Estimated by a model fitted to DFT

Within surrogate HSE06, Cd on the Al sublattice paired with interstitial O at nearest-neighbour distance in α-Al2O3 (remark: shallow levels aren't counted) is found to have a transition level above valence band (0/-1) of 1.89 eV.

Within ML-r2SCAN, W migration by the vacancy mechanism in GaSb [F-43m] (zinc-blende, on Ga's site, paired with a vacancy of Ga, charge -2) is found to have an energy barrier for diffusion (excluding formation) of 1.92 eV.

Within ML-predicted HSE06, the nearest-neighbour pair of a single W atom replacing Hf and one Sb atom in place of a host Hf atom in HfSiO4 [I41/amd] is found to have a binding energy (positive if they attract) (between neutral defects) of 0.37 eV.

A nearest-neighbor pair of Zr at a Si site and Cu in place of one Si atom in α-quartz SiO2 was studied in estimated HSE06, where its binding energy (positive if they attract) (Fermi level at the valence band's top) equals 0.63 eV.

Mobile interstitial Zn carrying total charge +1 in β-Si3N4 was studied in estimated r2SCAN, where its migration barrier equals 0.11 eV.

A complex of substitutional Lu on the Hf sublattice and a C_i interstitial in monoclinic HfO2 [P21/c] was studied in surrogate HSE06 (remark: shallow levels aren't counted), where its -2/-3 charge-state transition energy above the VBM equals 3.91 eV.

The O_N-C_i complex in wurtzite AlN [P63mc] was studied in estimated HSE06, where its binding energy (attraction positive) for O_N(+1) + C_i(+1) → O_N–C_i(+2) equals -0.44 eV.

Within surrogate r2SCAN, interstitial C atoms in charge state 0 in CdTe [F-43m] (zinc-blende) is found to have a kinetic barrier to long-range diffusion of 0.69 eV.

Within ML-HSE06, an extra Co atom between lattice sites and a single Be atom replacing B side by side in cubic BN is found to have a complex binding energy with E_F at the conduction band's bottom of 0.04 eV.

As_Au bound to a nearest-neighbour Au vacancy in Au [Fm-3m] (fcc) was studied in ML-r2SCAN, where its migration barrier equals 0.43 eV.

Within surrogate HSE06, substitutional P on the Si sublattice beside substitutional Ca on the Si sublattice in ZrSiO4 [I41/amd] is found to have a pair binding energy at total charge -1 of 0.84 eV.

Migration of interstitial Sb in WS2 [P63/mmc] (bulk 2H, charge +1) was studied in estimated HSE06, where its migration barrier equals 1.15 eV.

The +3 state of interstitial N atoms in MgO (rock-salt) was studied in ML-estimated r2SCAN, where its kinetic barrier to long-range diffusion equals 1.36 eV.

Ag on Ga's site next to interstitial Be in wurtzite GaN [P63mc] was studied in surrogate HSE06, where its equilibrium binding energy at mid-gap equals 2.86 eV.

Rhenium at the indium position complexed with an interstitial vanadium atom in InGaZnO4 [P2/m, monoclinic] (an ordered alloy) was studied in surrogate HSE06, where its complex binding energy (positive if bound) for neutral defects equals 1.12 eV.

The In vacancy immediately neighbouring F at an interstitial site in zinc-blende InP was studied in estimated HSE06, where its binding energy in the neutral charge state equals 1.53 eV.

Within surrogate HSE06, a vacancy left by a missing O atom paired with a single Be atom replacing Hf at nearest-neighbour distance in Hf0.5Zr0.5O2 in hafnia's polar orthorhombic form, with Hf and Zr in alternate (001) planes (remark: shallow levels aren't counted) is found to have a position of the 0/-1 level above the VBM of 4.62 eV.

Ga on Ge's site next to interstitial Na in diamond-cubic Ge [Fd-3m] was studied in surrogate HSE06, where its pair binding energy at total charge 0 equals 0.4 eV.

Within ML-predicted HSE06, the La_In-Co_i pair in bixbyite In2O3 is found to have a binding energy (positive if they attract) (La_In(0) + Co_i(+1) → La_In–Co_i(+1)) of 0.12 eV.

The Hf_Y-Co_i pair in cubic Y2O3 [Ia-3] was studied in ML-predicted HSE06 (remark: shallow levels aren't counted), where its transition level above valence band (+4/+3) equals 0.6 eV.

Be at a site normally held by Zn adjacent to a vacancy on the Zn sublattice in zinc-blende ZnTe was studied in surrogate HSE06, where its binding energy (positive if they attract) (Be_Zn(0) + v_Zn(0) → Be_Zn–v_Zn(0)) equals 0.14 eV.

Within ML-estimated HSE06, a vacancy of Se next to interstitial Mn in 2H-WSe2 is found to have a binding energy (positive if they attract) (v_Se(0) + Mn_i(+1) → v_Se–Mn_i(+1)) of 1.93 eV.

The Nb_Ti substitutional defect and substitutional Sc on the Ti site on neighbouring sites in rutile TiO2 [P42/mnm] was studied in ML-predicted HSE06 (remark: shallow levels aren't counted), where its +2/+1 transition level relative to the CBM (downward) equals 3.1 eV.

Co atom at an interstitial site in charge state +1 in wurtzite ZnO was studied in ML-estimated r2SCAN, where its migration barrier equals 0.69 eV.